Within ML-r2SCAN+rVV10, AgGe2InS4 [Pmn21] (temperature: 300) is found to have an average lattice thermal conductivity κ_L at 300 K without isotope scattering (Boltzmann transport equation, r2SCAN) of 1.39 W/m-K.
Within ML-DFT (r2SCAN), crystalline HfMoC2 on amorphous HfO2 (remark: a learned potential made the glass; this method failed a lab check) is found to have an effective gate work function φ_m,eff of 4.15 eV.
Within ML-r2SCAN+rVV10, P6/mmm BaAg5(0001) on Pnma TiSi(001) (remark: this method failed a lab check) is found to have an interface separation energy of 1.94 J/m^2.
Ca3Pt4Ti2 [C2/m] was studied in ML-DFT (r2SCAN), where its formation energy per atom equals -0.93 eV per atom.
The neutral N vacancy (V_N) in C8H5N5 [P-1] (N-rich conditions) was studied in ML-r2SCAN+rVV10, where its ΔE_f equals 1.12 eV.
Within ML-DFT (r2SCAN), Sc2IrO6 [P42/mnm] is found to have a formation energy per atom of -2.42 eV per atom.
Within ML-DFT (r2SCAN), filled skutterudite Ru4LaSb12 is found to have a formation energy per atom of -0.39 eV per atom.
Within ML-DFT (r2SCAN), LiNaC12 [P-6m2] is found to have a bulk modulus K of 148 GPa.
non-crystalline LaSiTaOx (La:Si:Ta = 58:36:6) was studied in ML-DFT (r2SCAN) (remark: a learned potential made the glass), where its predicted bandgap with tail states equals 4.37 eV.
Within ML-r2SCAN+rVV10, AgCd2Ba12P9 [C2] is found to have an electron effective mass of 1.76 m₀.
Migration of the Cu interstitial in famatinite-type Cu3AsSe4 (path: the easiest) was studied in ML-r2SCAN on a learned potential's paths, where its diffusion barrier equals 0.17 eV.
Sn16NiMn7S24 [P3m1] was studied in ML-r2SCAN+rVV10, without spin-orbit coupling, averaged at 300 K, over all directions, where its average effective mass of holes equals 1.28 m₀.